Surrogate-model predictions

Task: estimate the estimated HSE06 result for Ca substituting for Sn immediately neighbouring one Te atom in place of a host O atom in cassiterite (SnO2) (remark: shallow levels aren't counted).
Answer: +2/0 transition level relative to the CBM (downward) 1.15 eV

Q: What does surrogate HSE06 give for Se substituting for O next to Ga occupying one O site in HfZrO4 [Pc] (an ordered alloy) (remark: shallow levels aren't counted)?
A: The transition level below conduction band (+8/+7) is 5.42 eV.

Task: estimate the estimated HSE06 result for the As_Ga-I_As complex in zinc-blende GaAs (remark: shallow levels aren't counted).
Answer: transition level below conduction band (+2/0) 0.2 eV

Q: What does ML-estimated HSE06 give for a K_i interstitial beside substitutional Y on the Si sublattice in α-quartz SiO2 (remark: shallow levels aren't counted)?
A: The ε(+2/+1) measured down from the conduction band edge is 7.42 eV.

Q: What does ML-estimated HSE06 give for Mg on Ga's site next to interstitial Cr in β-Ga2O3 (remark: shallow levels aren't counted)?
A: The +2/+1 thermodynamic level below the CBM is 2.35 eV.

Q: What does ML-predicted HSE06 give for a nearest-neighbor pair of a Mn_i interstitial and a Be_C substitution in C [Fd-3m] (remark: shallow levels aren't counted)?
A: The transition level below conduction band (0/-1) is 2.07 eV.

Task: estimate the ML-HSE06 result for the 1NN complex of the Li_i defect with Nb on the Cu sublattice in cuprite Cu2O (remark: shallow levels aren't counted).
Answer: CBM-referenced depth of ε(+1/0) 0.32 eV

Task: estimate the ML-estimated HSE06 result for the F_C substitutional defect and Cl on the Si sublattice side by side in 4H-SiC [P63mc] (remark: shallow levels aren't counted).
Answer: CBM-referenced depth of ε(+3/+2) 2.57 eV

Q: What does ML-HSE06 give for Te on Si's site next to interstitial Fe in diamond cubic Si [Fd-3m] (remark: shallow levels aren't counted)?
A: The +1/0 thermodynamic level below the CBM is 0.25 eV.

Q: What does estimated HSE06 give for Hf replacing a La atom paired with a N interstitial in hexagonal La2O3 [P-3m1] (remark: shallow levels aren't counted)?
A: The transition level below conduction band (-1/-2) is 0.35 eV.

Task: estimate the estimated HSE06 result for an extra, interstitial C atom next to interstitial N in monoclinic ZrO2 [P21/c] (remark: shallow levels aren't counted).
Answer: transition level below conduction band (-2/-3) 0.91 eV

Q: What does ML-HSE06 give for a complex of the In-on-Ge substitution and In substituting for Ge at nearest-neighbour separation in hexagonal GeO2 (remark: shallow levels aren't counted)?
A: The +1/0 level below the conduction band minimum is 4.7 eV.

Q: What does estimated HSE06 give for interstitial Be immediately neighbouring substitutional Ca on the Sc site in cubic Sc2O3 [Ia-3] (remark: shallow levels aren't counted)?
A: The ε(+2/+1) measured down from the conduction band edge is 5.57 eV.

Task: estimate the ML-predicted HSE06 result for C on Ga's site next to Si on N's site in wurtzite GaN [P63mc] (remark: shallow levels aren't counted).
Answer: ε(+4/+3) measured down from the conduction band edge 2.67 eV

Task: estimate the estimated HSE06 result for Sc on Hf's site next to Si on Hf's site in monoclinic HfO2 (remark: shallow levels aren't counted).
Answer: 0/-1 level below the conduction band minimum 4.71 eV

Q: What does estimated HSE06 give for the nearest-neighbour configuration of the O_i defect and a single Ga vacancy in InGaZnO4 [P2/m] (an ordered alloy) (remark: shallow levels aren't counted)?
A: The charge transition level (-2/-3) below the conduction band minimum is 0.53 eV.

Q: What does ML-predicted HSE06 give for a nearest-neighbor pair of Y on the Mo site and Sc substituting for Mo in 2H-MoS2 (remark: shallow levels aren't counted)?
A: The charge transition level (-3/-4) below the conduction band minimum is 0 eV.

Task: estimate the ML-estimated HSE06 result for B substituting for W paired with a Na_i interstitial in bulk 2H-WSe2 (remark: shallow levels aren't counted).
Answer: E_C − ε(0/-1) 1.15 eV

Q: What does ML-HSE06 give for N at a site normally held by O directly beside substitutional N on the O site in cubic Y2O3 [Ia-3] (remark: shallow levels aren't counted)?
A: The E_C − ε(+2/+1) is 3.27 eV.

Task: estimate the surrogate HSE06 result for the Cu_Sr-Ga_O pair in tetragonal SrTiO3 [I4/mcm] (remark: shallow levels aren't counted).
Answer: +2/0 transition level relative to the CBM (downward) 1 eV

Q: What does ML-estimated HSE06 give for Ba on In's site next to interstitial N in c-In2O3 (remark: shallow levels aren't counted)?
A: The distance of the +2/+1 level below the conduction band is 1.7 eV.

Q: What does ML-estimated HSE06 give for the Li-on-Al substitution and Y on the Al sublattice on neighbouring sites in α-Al2O3 [R-3c] (remark: shallow levels aren't counted)?
A: The +2/+1 thermodynamic level below the CBM is 7.8 eV.

Task: estimate the ML-HSE06 result for interstitial C next to interstitial N in zinc-blende SiGe (an ordered alloy) (remark: shallow levels aren't counted).
Answer: 0/-1 transition level relative to the CBM (downward) 0.48 eV

Q: What does surrogate HSE06 give for the nearest-neighbour configuration of substitutional Te on the O site and the B-on-Mg substitution in MgO [Fm-3m] (remark: shallow levels aren't counted)?
A: The +5/+3 level below the conduction band minimum is 6.15 eV.

Task: estimate the ML-HSE06 result for the nearest-neighbour configuration of Te substituting for Ge and the Ge vacancy in diamond-cubic Ge (remark: shallow levels aren't counted).
Answer: energy of the +1/0 transition below the conduction band bottom 0.73 eV

Q: What does ML-estimated HSE06 give for the La_Zn-Zn_O complex in wurtzite ZnO (remark: shallow levels aren't counted)?
A: The energy of the +3/+2 transition below the conduction band bottom is 1.21 eV.

Task: estimate the estimated HSE06 result for H at an interstitial site with Ge at a site normally held by Be as its nearest neighbour in wurtzite BeO [P63mc] (remark: shallow levels aren't counted).
Answer: transition level below conduction band (-1/-3) 0.81 eV